{"formula": "Ti₇NbN₈", "sg": "Fm3̄m", "case": "(110) slab", "xc": "ML-r2SCAN meta-GGA", "surface energy γ [J/m2]": 2.62}
{"formula": "Sc₄V₃", "sg": "R3̄m", "case": "(101̄1) slab", "xc": "ML-DFT (PBEsol)", "surface energy γ [J/m2]": 1.36}
{"formula": "Ga₅ZnSn₃", "sg": "P6₃/mcm", "case": "(112̄0) slab", "xc": "ML-r2SCAN meta-GGA", "surface energy γ [J/m2]": 0.43}
{"formula": "Cs₂MgCdBr₆", "sg": "Fm3̄m", "case": "(210) slab", "xc": "ML-r2SCAN+rVV10", "surface energy γ [J/m2]": 0.32}